Properties predicted by machine learning for possibly hypothetical materials.

Calculations on AsO5Te (P4/n) with ML-r2SCAN+U yield a bulk modulus B_0 of 71 GPa. With ML-r²SCAN, we obtain for amorphous Si0.72Ta0.14Al0.14O1.357N0.429 (remark: a learned potential made the glass) an energy of formation (E_form) of -2.40 eV atom⁻¹.